ZnP2 in C2/c
functional: ML-r2SCAN
remark: without LO-TO splitting
highest zone-center phonon frequency: 472 cm⁻¹

CaAcMnNbO6 in Pc
functional: ML-r2SCAN+U
remark: without LO-TO splitting
highest zone-center phonon frequency: 739 cm⁻¹

Ge8Te3SO4 in P-1
functional: ML-r2SCAN+rVV10
remark: without LO-TO splitting
highest zone-center phonon frequency: 639 cm⁻¹

Mg3Al2Si3O12 in Ia-3d
functional: ML-r2SCAN
remark: without LO-TO splitting
highest zone-center phonon frequency: 1051 cm⁻¹

LuAgTe2 in P-42_1m
functional: ML-r2SCAN+rVV10
remark: without LO-TO splitting
highest zone-center phonon frequency: 153 cm⁻¹

Ca2HfMoO6 in P2_1/c
functional: ML-r2SCAN+U
remark: without LO-TO splitting
highest zone-center phonon frequency: 789 cm⁻¹

NaSmTe2 in R-3m
functional: ML-r2SCAN
remark: without LO-TO splitting
highest zone-center phonon frequency: 161 cm⁻¹

TmYO2Cl2 in P-31c
functional: ML-r2SCAN
remark: without LO-TO splitting
highest zone-center phonon frequency: 556 cm⁻¹

CaHf13Co2Ni2 in Fm-3c
functional: ML-r2SCAN
remark: without LO-TO splitting
highest zone-center phonon frequency: 221 cm⁻¹

Ca2CuO3 in Immm
functional: ML-r2SCAN
remark: without LO-TO splitting
highest zone-center phonon frequency: 582 cm⁻¹

Mn4Ni2O in Fd-3m
functional: ML-r2SCAN
remark: without LO-TO splitting
highest zone-center phonon frequency: 462 cm⁻¹

RuOBr2 in Immm
functional: ML-r2SCAN+rVV10
remark: without LO-TO splitting
highest zone-center phonon frequency: 635 cm⁻¹

SrCrO2 in R-3m
functional: ML-r2SCAN+U
remark: without LO-TO splitting
highest zone-center phonon frequency: 561 cm⁻¹

DyNiGe3 in Cmmm
functional: ML-r2SCAN
remark: without LO-TO splitting
highest zone-center phonon frequency: 317 cm⁻¹

NaCa3RhO6 in R-3c
functional: ML-r2SCAN
remark: without LO-TO splitting
highest zone-center phonon frequency: 643 cm⁻¹

BaZrTeO6 in P-31c
functional: ML-r2SCAN
remark: without LO-TO splitting
highest zone-center phonon frequency: 694 cm⁻¹